Machine-learning estimates, not calculations

formula, functional, remark, W_sep [J m-2]
TmTl(110)/In(101), estimated r²SCAN+rVV10, -, 1.55
P-6m2 MoC(10-10) on C2/c V2Se9(110), estimated r²SCAN+rVV10, this method failed a lab check: work of separation, 1.34
Ca(100)/SrZnF4(001), estimated r²SCAN+rVV10, this method failed a lab check: work of separation, 2.12
AgScSe2(10-10)/La2Pd2O5(100), estimated r²SCAN+rVV10, -, 1.36
Fe2B(101)/CaMg2As2(10-11), estimated r²SCAN+rVV10, this method failed a lab check: work of separation, 1.38
ScGe(001)/ferroelectric orthorhombic HfO2(100), estimated r²SCAN+rVV10, this method failed a lab check: work of separation, 1.73
interface between Mo(110) and MoB2(10−14), estimated r²SCAN+rVV10, "this method has passed no lab check, and failed one on pairs that react", 4.39
MoO3(100)/K2PtS2(011), estimated r²SCAN+rVV10, -, 0.59
Im-3m Ta(100) on Pm-3m TmTl(110), estimated r²SCAN+rVV10, -, 2.76
AuSn(10-10)/Cr3C2(101), estimated r²SCAN+rVV10, -, 2.35
P63/mmc Ta4AlC3(0001) on C2/m BiS2(110), estimated r²SCAN+rVV10, this method failed a lab check: work of separation, 3.39
cubic C(100)/CaF2(110), estimated r²SCAN+rVV10, -, 0.59
Fm-3m YSe(100) on Fdd2 Y3Ge5(010), estimated r²SCAN+rVV10, -, 1.2
SnO2(110)/ZrCoBi(110), estimated r²SCAN+rVV10, -, 1.98
monoclinic HfO2(10-1)/BaAu2O4(110), estimated r²SCAN+rVV10, -, 1.39
BiCuS2(001)/SmSF(001), estimated r²SCAN+rVV10, -, 0.44
interface between Au(001) and Al2SiO5(001), estimated r²SCAN+rVV10, this method failed a lab check: a work of adhesion's change between two substrates, 0.68
Fdd2 Ag2O3(010) on P42/nmc ZrO2(100), estimated r²SCAN+rVV10, -, 2.35
WSi2(001)/SrNiF6(11-20), estimated r²SCAN+rVV10, this method failed a lab check: work of separation, 3.78
cubic La(100)/Y2BiO2(103), estimated r²SCAN+rVV10, -, 1.66
NbSe2(0001)/InGaO3(0001), estimated r²SCAN+rVV10, this method failed a lab check: work of separation, 0.29
I-4 BPO4(100) on P63mc BeO(10-10), estimated r²SCAN+rVV10, -, 0.44
Pd7Se4(100)/Cr2O3(01-12), estimated r²SCAN+rVV10, this method failed a lab check: work of separation, 1.29
tetragonal ZrO2(100)/BaO(100), estimated r²SCAN+rVV10, -, 1.04